Surrogate-model predictions

[ML-HSE06] zinc-blende InP (F-43m), Ga on P's site next to Hf on In's site: binding energy (Ga_P′′ + Hf_In• → (Ga_P-Hf_In)′, energy cost of separating the pair) = 0.83 eV
[ML-estimated HSE06] zinc-blende GaAs (F-43m), Hf on Ga's site next to O on As's site (remark: shallow levels aren't counted): transition level (2+/0) above Ev = 0.43 eV
[ML-estimated HSE06] cubic Sc2O3 (Ia-3), Al on Sc's site next to Mo on Sc's site: binding energy (Al_Sc× + Mo_Sc••• → (Al_Sc-Mo_Sc)•••, energy cost of separating the pair) = 0.34 eV
[estimated HSE06] α-gallium mononitride, complex formed by a gallium interstitial and an oxygen dopant on a nitrogen site: binding energy (O_N• + Ga_i• + e⁻ → (O_N-Ga_i)•, energy cost of separating the pair) = 0.4 eV
[estimated r2SCAN] α-quartz silicon(IV) oxide, interstitial aluminum diffusion, charge state -1: migration barrier = 1.47 eV
[ML-predicted HSE06] rutile tin(IV) oxide, complex formed by a missing oxygen atom and an iron dopant on a tin site (remark: shallow levels aren't counted): double donor level (2+/+) below Ec = 0.36 eV
[surrogate HSE06] rocksalt magnesium monoxide, complex formed by a cobalt interstitial and a tin dopant on a magnesium site (remark: shallow levels aren't counted): donor level (+/0) below Ec = 1.31 eV
[ML-estimated HSE06] HfZrO4 (Pc), Lu on Hf's site next to interstitial Cr, an ordered alloy: binding energy (Fermi energy at mid-gap, energy cost of separating the pair) = 0.54 eV
[ML-estimated r2SCAN] Ga2O3 (C2/m), Hf migration by the interstitial mechanism, β-phase, charge +2: migration barrier = 1.88 eV
[estimated HSE06] wurtzite aluminium nitride (P63mc, #186), complex formed by an iron dopant on an aluminum site and an arsenic dopant on an aluminum site: binding energy (neutral defects, energy cost of separating the pair) = 0.65 eV
[estimated HSE06] cuprite red copper oxide, interstitial phosphorus diffusion, charge state -1: migration barrier = 0.8 eV
[ML-predicted HSE06] theta-Al2O3 (C2/m), Ca on Al's site next to Te on O's site (remark: shallow levels aren't counted): transition level (5+/4+) above Ev = 0.16 eV
[ML-HSE06] orthorhombic disilicon dinitride oxide, interstitial chromium diffusion, charge state +3: migration barrier = 0.7 eV
[estimated HSE06] zincblende zinc monoselenide, complex formed by a fluorine interstitial and a calcium dopant on a zinc site: binding energy (Ca_Zn× + F_i× → (Ca_Zn-F_i)×, energy cost of separating the pair) = 0.39 eV
[ML-HSE06] zinc-blende GaSb (F-43m), As on Sb's site next to Si on Ga's site: binding energy (neutral defects, energy cost of separating the pair) = -0.04 eV
[ML-HSE06] HfSiO4 (I41/amd), Nb on Hf's site next to Y on Si's site (remark: shallow levels aren't counted): donor level (+/0) above Ev = 0.8 eV
[surrogate HSE06] baddeleyite-type hafnium(IV) oxide, complex formed by a lithium interstitial and a tantalum dopant on a hafnium site: binding energy (neutral defects, energy cost of separating the pair) = 0.82 eV
[ML-predicted HSE06] α-quartz GeO2 (P3121), Al on Ge's site next to B on Ge's site: binding energy (neutral defects, energy cost of separating the pair) = 1.09 eV
[surrogate HSE06] cubic BAs (F-43m), Ti on B's site next to a vacancy of B (remark: shallow levels aren't counted): acceptor level (0/-) above Ev = 0.8 eV
[ML-HSE06] elemental silicon-I, complex formed by a manganese interstitial and a chlorine interstitial: binding energy (Fermi energy at the conduction band edge, energy cost of separating the pair) = 1.31 eV
[estimated HSE06] bixbyite yttrium sesquioxide, complex formed by a niobium dopant on an yttrium site and a beryllium dopant on an yttrium site: binding energy (Be_Y× + Nb_Y•• → (Be_Y-Nb_Y)••, energy cost of separating the pair) = 0.58 eV
[ML-predicted r2SCAN] TiSi2 (Fddd), I migration by the vacancy mechanism, C54, on Si's site, paired with a vacancy of Si: migration barrier = 1.28 eV
[ML-predicted HSE06] 2H-moly disulfide, complex formed by a missing molybdenum atom and an yttrium dopant on a molybdenum site: binding energy (Y_Mo′ + v_Mo× → (Y_Mo-v_Mo)′, energy cost of separating the pair) = 1.53 eV
[surrogate HSE06] CuAu-I ordered InGaAs2 (P-4m2), interstitial Fe next to interstitial Ni, an ordered alloy: binding energy (Fe_i× + Ni_i× → (Fe_i-Ni_i)×, energy cost of separating the pair) = 0.25 eV